* W (110)/BaWO4 (001) (scheelite type) interface: ML-r²SCAN+rVV10 (remark: this method failed a lab check) W_sep 1.29 J/m^2
* Pb (111)/WSi2 (110) (molybdenum disilicide type) interface: ML-r²SCAN+rVV10 (remark: this method failed a lab check) W_sep 1.51 J/m^2
* Zn (0001)/CaTiO3 (100) (orthorhombic perovskite type) interface: ML-r²SCAN+rVV10 (remark: this method failed a lab check) W_sep 0.64 J/m^2
* Cd (0001)/YSi (010) (CrB type) interface: ML-r²SCAN+rVV10 (remark: this method failed a lab check) W_sep 1.50 J/m^2
* Ca (001)/Ga2O3 (11−20) (corundum structure) interface: ML-r²SCAN+rVV10 (remark: this method failed a lab check) W_sep 2.55 J/m^2
* NiAl (110)/TaB (101) (CrB type) interface: ML-r²SCAN+rVV10 (remark: this method failed a lab check) W_sep 3.60 J/m^2
* Ca (111)/C-terminated Ti3AlC (001) (antiperovskite type) interface: ML-r²SCAN+rVV10 (remark: this method failed a lab check) W_sep 1.82 J/m^2
* TiN (001)/MoB (112) (α-MoB type) interface: ML-r²SCAN+rVV10 (remark: this method failed a lab check) W_sep 2.22 J/m^2